A P self-interstitial (P_i) in PbP2Se4 (P21/c) was studied in ML-DD-RSH-CAM (remark: further charges may be stable), where its ε(−/0) − E_v equals 1.2 eV. ZnMgSi2N4 (Pmc21) was studied in ML-HSE06 with spin-orbit coupling where it matters, where its m_e* equals 0.4 m0. a (010)-oriented Li4Mg2CaGe2N6 surface (Cm) was studied in ML-r2SCAN, where its surface energy σ equals 1.4 J m⁻². A Ge-on-Sb substitution (GeSb) in hexagonal perovskite Ba3MgSb2O9 was studied in ML-r²SCAN with HSE06 band edges (remark: further charges may be stable), where its ε(−/0) − E_v equals 1.4 eV.